Read every value below as a machine-learned estimate of what the stated method would give, not as a calculation or measurement. Some random noise has been added.

We consider the Co interstitial at the zirconium digermanide/SiGe(001) interface (remark: an idealized interface), for which the ML-predicted DFT (r2SCAN) segregation energy (dopant energy at the best interface site minus that inside the semiconductor) is about -2.1 eV.
The ML-predicted r2SCAN+rVV10 functional places the work of separation for titanium nitride (001) on baddeleyite-type hafnium oxide (111) with a sheet density of 2.1e14 H atoms per cm² between them (remark: this method failed a lab check: a work of adhesion's change between two substrates) at 0.8 J/m2.
Turning to an overlayer of CuPd(110) on vanadium nitride (001) with B at an areal density of 13.3 nm^-2 at the buried interface (remark: not checked against measurements), the ML-predicted DFT (r2SCAN) work of separation amounts to 1.4 J/m2.
For an extra C atom between lattice sites attached to a monovacancy with two Sn substituted in its first shell in diamond cubic elemental silicon (No. 227), the ML-predicted hybrid DFT (HSE06) interstitial trapping energy (energy before capture minus energy after, neutral charge states throughout) is about 5.3 eV.
The table lists the ML-predicted hybrid DFT (HSE06) binding energy (positive if they attract) (between neutral defects) for Ga on Ge's site next to interstitial Cl in diamond-cubic Ge (Fd-3m) as 0.5 eV.
The binding energy (neutral pair relative to its separate neutral parts, positive if bound) that ML-predicted hybrid DFT (HSE06) assigns to vanadium at a site normally held by Te and an added Ni atom on top of the layer on neighbouring sites in single-layer molybdenum ditelluride is 1.8 eV.
For the Cu–Br complex (Cu$_\text{i}$–Br$_\text{O}$) in zinc oxide (ZnO), ML-predicted hybrid DFT (HSE06) gives the complex binding energy for neutral pair from neutral constituents (positive if bound) as -0.83 eV.
ML-predicted hybrid DFT (HSE06) binding energy of the complex (neutral pair from neutral constituents, > 0 is attractive) for a pair made of an O-site vacancy and a substitutional Nb impurity at the Hf site in o-hafnium oxide (No. 29): about -0.06 eV.
For reference, the ML-predicted hybrid DFT (HSE06) total complex binding energy (summed formation energies of the neutral constituents minus that of the neutral cluster) for a vacancy decorated with one As and three B on adjacent substitutional sites in diamond-cubic Ge (No. 227) is about 2.5 eV.
Modelling substitutional vanadium on the silicon site adjacent to substitutional chromium on the germanium site in zinc-blende Si0.5Ge0.5 (chemically ordered alloy) with ML-predicted hybrid DFT (HSE06), one finds that the binding energy (positive if they attract) (between neutral defects) is about 3.1 eV.
Note on Si (elemental silicon) containing an extra Hf atom between lattice sites attached to a monovacancy with three N substituted in its first shell: trap binding energy (last interstitial only, all species neutral, positive if trapped) with ML-predicted hybrid DFT (HSE06) is 2.2 eV.
In the ML-predicted hybrid DFT (HSE06) description of Se replacing Si next to S replacing Ge (Se_Si–S_Ge) in zinc-blende SiGe (F-43m, atomically ordered alloy), the pair binding energy (energy released on pairing) for neutral defects is 2.0 eV.
The Eb (neutral defects, energy released on pairing) for a pair made of the lithium interstitial and a substitutional hafnium atom in Ge, according to ML-predicted hybrid DFT (HSE06), is about 1.40 eV.
Property: energy of segregation (dopant at the optimal interface site minus dopant in the semiconductor); system: an interface between dizirconium silicide and SiGe(001) containing B at a site normally held by Si (remark: an idealized interface); ML-predicted DFT (r2SCAN) value: about -1.0 eV.
Note that the ML-predicted DFT (r2SCAN) solute segregation energy (energy with the dopant at its preferred interface site less that with it in the semiconductor) for an extra Ti atom between lattice sites at the plane of contact between sodium and silicon(110) (remark: an idealized interface) is -1.5 eV.
Question: For substitutional Ba on the Mg site next to substitutional H on the O site in B1 magnesium monoxide, what is the binding energy E_b for neutral pair from neutral constituents (energy released on pairing) in ML-predicted hybrid DFT (HSE06)? Answer: 1.0 eV.
For the film-substrate work of separation (including relaxation, with the impurity remaining on the surface where it is more stable) of a layer of cerium(111) on a substrate of zirconium carbide (001) with an amount of O equivalent to 1.17 ML sandwiched between them (remark: this method has passed no lab check, and failed one on pairs that react), ML-predicted r2SCAN+rVV10 yields 1.33 J/m2.
Method: ML-predicted DFT (r2SCAN); property: segregation energy (final minus initial energy as the dopant leaves the semiconductor interior for the best interface site); structure: an interstitial Mn atom where platinum digermanide meets silicon(001) (remark: an idealized interface); value: -1.4 eV.
